Estimated by a model fitted to DFT

- α-GaN, interstitial F next to interstitial Li: estimated HSE06 binding energy (positive if they attract) (Fermi level at the valence band's top) 0.01 eV
- 4H-SiC (P63mc), Bi in place of one Si atom next to Ti in place of one Si atom: surrogate HSE06 binding energy for all-neutral constituents 0.29 eV
- zinc-blende ZnSe, chlorine at a selenium site paired with a scandium atom occupying a zinc site: surrogate HSE06 (remark: shallow levels aren't counted) +2/0 thermodynamic level below the CBM 0.22 eV
- α-quartz GeO2 (P3121), F_O substitution paired with gallium on the germanium site: ML-predicted HSE06 (remark: shallow levels aren't counted) location of ε(+1/0) above the valence band edge 0.47 eV
- zinc-blende SiGe (F-43m), O_Si-P_Si pair, an ordered alloy: surrogate HSE06 binding energy associated with O_Si(+1) + P_Si(+1) → O_Si–P_Si(+2) 0.03 eV
- monoclinic HfO2 (P21/c), yttrium replacing a hafnium atom next to an oxygen interstitial: ML-HSE06 (remark: shallow levels aren't counted) (-1/-3) level measured from the valence band maximum 2.69 eV
- α-Al2O3, Ta_Al-Cu_i complex: surrogate HSE06 complex binding energy, Ta_Al(-1) + Cu_i(+1) → Ta_Al–Cu_i(0) 1.76 eV
- diamond, Te at a site normally held by C paired with an extra H atom between lattice sites at nearest-neighbour distance: ML-estimated HSE06 reaction energy gain for Te_C(+1) + H_i(0) → Te_C–H_i(+1) 2.82 eV
- β-Ga2O3, complex of Ag on the Ga site and O at a Ga site: ML-HSE06 (remark: shallow levels aren't counted) energy of the 0/-1 transition above the valence band top 1.84 eV
- cubic Y2O3 (Ia-3), O_i defect as a nearest neighbour of Mo substituting for Y: surrogate HSE06 (remark: shallow levels aren't counted) transition level above valence band (-1/-2) 4.51 eV
- rutile TiO2, F_i carrying total charge -1: estimated HSE06 hopping barrier for long-range diffusion 0.44 eV
- zinc-blende InP, Mn_In-H_i complex: surrogate HSE06 binding energy with pair and constituents neutral 1.72 eV
- HfSiO4 (I41/amd), Cd_Hf-Te_O complex: ML-estimated HSE06 binding energy (positive if they attract) (Cd_Hf(-2) + Te_O(+1) → Cd_Hf–Te_O(-1)) 1.74 eV
- InGaZnO4 (P2/m), W_Zn-F_i pair, an ordered alloy: ML-predicted HSE06 (remark: shallow levels aren't counted) +1/0 thermodynamic level (from VBM) 2.96 eV
- zincite (ZnO), Cl_O-F_i complex: ML-predicted HSE06 complex binding energy for total charge +1 0.23 eV
- monoclinic ZrO2 (P21/c), nearest-neighbour configuration of Sc substituting for Zr and a single Fe interstitial: ML-HSE06 (remark: shallow levels aren't counted) 0/-1 charge-state transition energy above the VBM 3.98 eV
- c-In2O3, single Lu atom replacing In in the first coordination shell of Ge on the In sublattice: surrogate HSE06 association energy for Ge_In(+1) + Lu_In(0) → Ge_In–Lu_In(+1) 0.05 eV
- α-quartz SiO2 (P3221), complex of the Zr-on-Si substitution and Sc on the Si sublattice at nearest-neighbour separation: ML-HSE06 pair binding energy at total charge -1 -0.18 eV
- wurtzite BeO (P63mc), interstitial Cl next to interstitial H: surrogate HSE06 binding energy of the -4 complex -0.29 eV
- hexagonal La2O3, nearest-neighbor pair of substitutional Nb on the La sublattice and Hf replacing a La atom: ML-predicted HSE06 binding energy of the pair in charge state +1 0.27 eV
- germanium, nearest-neighbour configuration of S on the Ge sublattice and interstitial Li: ML-estimated HSE06 binding energy (positive if they attract) (S_Ge(0) + Li_i(+1) → S_Ge–Li_i(+1)) 0.61 eV
- zinc-blende CdTe, interstitial B, q = -1: ML-predicted r2SCAN migration barrier 0.76 eV
- HfZrO4 (Pc), interstitial Cr atom in charge state +2, ordered ferroelectric: estimated r2SCAN migration energy 2.38 eV
- B1 MgO, nearest-neighbour configuration of Re on the Mg sublattice and Re on the Mg sublattice: ML-estimated HSE06 (remark: shallow levels aren't counted) 0/-1 charge-state transition energy above the VBM 5.72 eV
- cubic GaAs, Al_Ga-Si_As complex: ML-predicted HSE06 complex binding energy, Al_Ga(0) + Si_As(-1) + h⁺ → Al_Ga–Si_As(0) -0.09 eV
- fluorite CaF2, Ta on Ca moving with a neighbouring V_Ca in charge state 0: estimated HSE06 energy barrier for diffusion (excluding formation) 2.91 eV
- β-Si3N4, Ga at a site normally held by Si immediately neighbouring Si occupying one N site: surrogate HSE06 stabilization energy of the pair in Ga_Si(-1) + Si_N(+1) → Ga_Si–Si_N(0) 0.82 eV
- zinc-blende GaP, Ba on the Ga sublattice next to the Zn_Ga substitutional defect: ML-HSE06 fixed-charge binding energy (q = 0) 0.57 eV
- CuAu-I ordered InGaAs2 (P-4m2), Be on In's site next to Cu on Ga's site, an ordered alloy: ML-HSE06 neutral binding energy 0.14 eV
- h-BN (P63/mmc), C on N's site next to Zn on B's site: ML-HSE06 binding energy of the 0 complex 0.88 eV
- Si-I, Te on Si's site next to Y on Si's site: estimated HSE06 fixed-charge binding energy for Te_Si(+1) + Y_Si(-1) → Te_Si–Y_Si(0) 1.17 eV